Surrogate-model predictions

Crystal, Functional, Remark, Ideal work of separation [J/m²]
film of Ca(100) (Fm-3m) on Cu(111) (Fm-3m), ML-predicted r²SCAN+rVV10, -, 2.07
I4/m Ti4O5(001) on Pm-3n V3Si(100), ML-predicted r²SCAN+rVV10, -, 3.2
film of VRh3(111) (Pm-3m) on LaZn5(0001) (P6/mmm), ML-predicted r²SCAN+rVV10, -, 4.09
film of 4H SiC(10-10) on ZnRh2O4(111) (Fd-3m), ML-predicted r²SCAN+rVV10, -, 3.91
Pm-3n W(100) on Fd-3m Bi2Ir2O7(100), ML-predicted r²SCAN+rVV10, -, 4.72
film of Pb(100) (Fm-3m) on Ti3Ge(110) (I-4), ML-predicted r²SCAN+rVV10, -, 1.81
film of NbSb2(001) (C2/m) on Ta2N(10-10) (P-31m), ML-predicted r²SCAN+rVV10, -, 3.62
film of Li(100) (Im-3m) on HfMo2(110) (Fd-3m), ML-predicted r²SCAN+rVV10, -, 2.1
Al(001)/bismite-structured Bi2O3(010) stack, ML-predicted r²SCAN+rVV10, this method failed a lab check: a work of adhesion's change between two substrates, 1.06
Im-3m Li(100) on P63/mmc Re(0001), ML-predicted r²SCAN+rVV10, -, 2.44
film of Cr3C2(100) (Pnma) on Bi2SiO5(100) (Cmc21), ML-predicted r²SCAN+rVV10, this method failed a lab check: work of separation, 3.47
film of Mo2GaC(10-10) (P63/mmc) on CaO2H2(0001) (P-3m1), ML-predicted r²SCAN+rVV10, this method failed a lab check: work of separation, 0.34
Imm2 Cu2GeTe3(101) on Pm-3n Nb3Te(111), ML-predicted r²SCAN+rVV10, -, 3.09
film of CoPt(100) (P4/mmm) on Ba3SnO(100) (Pm-3m), ML-predicted r²SCAN+rVV10, -, 2.43
Cd(0001)/Ti-terminated 312 MAX-structured Ti3AlC2(0001) stack, ML-predicted r²SCAN+rVV10, "this method has passed no lab check, and failed one on pairs that react", 3.04
film of Ru(10-10) (P63/mmc) on SrSe(100) (Fm-3m), ML-predicted r²SCAN+rVV10, this method failed a lab check: work of separation, 1.88
film of YGe(001) (Cmcm) on Mo5Si3(101) (I4/mcm), ML-predicted r²SCAN+rVV10, -, 2.91
P42/mnm Ti2N(110) on Pnnm FeP2(001), ML-predicted r²SCAN+rVV10, this method failed a lab check: work of separation, 4.84
film of CuAu3(100) (Pm-3m) on BaNbO3(100) (Pm-3m), ML-predicted r²SCAN+rVV10, -, 1.76
film of YGe(001) (Cmcm) on SrSb2O6(10-12) (P-31m), ML-predicted r²SCAN+rVV10, this method failed a lab check: work of separation, 2.22
film of NbTe2(20-1) (C2/m) on ThN(111) (Fm-3m), ML-predicted r²SCAN+rVV10, -, 2.45
P63/m Sr3GaN3(0001) on Pnma PbCl2(001), ML-predicted r²SCAN+rVV10, -, 1.01
film of AuSn4(001) (Ccce) on TaN(11-20) (P-6m2), ML-predicted r²SCAN+rVV10, -, 2.13
film of Rh(111) (Fm-3m) on KSmS2(0001) (R-3m), ML-predicted r²SCAN+rVV10, this method failed a lab check: work of separation, 0.42